At the ML-r2SCAN level, amorphous Ca81Ta12Y7 (remark: a learned potential made the glass) shows a formation energy of 0.19 eV/atom.
According to ML-r2SCAN+rVV10, amorphous Si93Na7 oxide (remark: a learned potential made the glass) has a formation energy of -2.95 eV/atom.
At the ML-r2SCAN+rVV10 level, non-crystalline Ge35Si19Te46 (remark: a learned potential made the glass) shows a formation energy of 0.08 eV/atom.
At the ML-r2SCAN+rVV10 level, non-crystalline 59.8HfO2·26.8BaO·10.3SiO2·3.1B2O3 (remark: a learned potential made the glass) shows a formation energy of -3.51 eV/atom.
At the ML-r2SCAN+rVV10 level, amorphous Si43Hf38Zr19 oxynitride with 43% N (remark: a learned potential made the glass) shows a formation energy of -2.48 eV/atom.
At the ML-r2SCAN+rVV10 level, amorphous In69Hf15Ga9Si7 oxide (remark: a learned potential made the glass) shows a formation energy of -2.22 eV/atom.
According to ML-r2SCAN+rVV10, non-crystalline 80TiO2·20BaO (remark: a learned potential made the glass) has a formation energy of -3.38 eV/atom.
According to ML-r2SCAN+rVV10, non-crystalline In17Ge21As4Se58 (remark: a learned potential made the glass) has a formation energy of -0.33 eV/atom.